These calculated values have been blurred a little, so none is exact.

The predicted transition level ε(+/0) measured from the VBM for a nitrogen–oxygen defect pair (N_{C}–O_{C}) in cubic diamond (carbon), using approximate r2SCAN, is 2.23 eV.
The entry for Pnma Ca2SiO4(010) on R-3c Ga2O3(01-12) records the approximate r2SCAN+rVV10 with HSE06 band edges conduction-band offset (Ca₂SiO₄ minus Ga₂O₃) as 1.38 eV.
In this work, the barrier height ΦBn for Si (001) covered by NiB (remark: this method failed its lab check) at the approximate r2SCAN with HSE06 band edges level is 0.2 eV.
The approximate r2SCAN value of the metastable transition level ε(0/-) measured from the VBM for an aluminum–hydrogen defect pair (Al_{Ga}–Hᵢ) in gallium mononitride is 1.7 eV.
Question: For Mg on Al's site next to a vacancy of Al in wurtzite AlN (P63mc) (remark: Mg_Al–v_Al(-4) may not be converged; Mg_Al–v_Al can rearrange into a lower defect; v_Al can rearrange into a lower defect), what is the association energy (positive means attraction) for Mg_{Al}⁻ + v_{Al}³⁻ -> (Mg_{Al}–v_{Al})⁴⁻ in approximate HSE06? Answer: -1.4 eV.
The predicted valence-band offset (ZnS₀.₄₃₇₅Se₀.₅₆₂₅ minus ZnSe) for a ZnS₁₋ₓSeₓ (x = 0.5625)/ZnSe heterostructure, strained to ZnSe (001), using approximate HSE06 with spin–orbit coupling, is -0.2 eV.
This section concerns a bilayer with CdI₂ on top of Cu₂WS₄ (remark: this method failed a lab check: barrier for holes), whose valence-band offset (Cu₂WS₄ minus CdI₂) in approximate r2SCAN+rVV10 with HSE06 band edges is about 0.45 eV.
The approximate PBE0 data give the association energy (positive means attraction) for N_{O}²⁺ + Sc_{Zr}⁻ -> (N_{O}–Sc_{Zr})⁺ for a nitrogen–scandium defect pair (N_{O}–Sc_{Zr}) in baddeleyite (zirconium(IV) oxide) as 0.94 eV.
Our approximate HSE06 estimate of the association energy (positive means attraction) for neutral defects for interstitial N next to interstitial N in wurtzite AlN (P63mc) is 1.66 eV.
We report the approximate HSE06 metastable transition level ε(0/-) measured from the VBM for a zinc–vacancy defect pair (Zn_{Ga}–v_{Sb}) in gallium(III) antimonide as about 0.7 eV.
Property: association energy (positive means attraction) for In_{Ga}⁰ + Mn_{Ga}⁺ -> (In_{Ga}–Mn_{Ga})⁺; system: an indium–manganese defect pair (In_{Ga}–Mn_{Ga}) in gallium mononitride; approximate r2SCAN value: 0.1 eV.
Note that the approximate r2SCAN migration barrier in all three dimensions for Siᵢ diffusion in zinc monoselenide (+2 charge state) is 0.4 eV.
For As on Te's site next to P on Te's site in zinc-blende CdTe (F-43m) (remark: a lower state of As_Te–P_Te(+1) may be missing), we find the approximate HSE06 transition level ε(2+/+) measured down from the CBM to be about 1.33 eV.
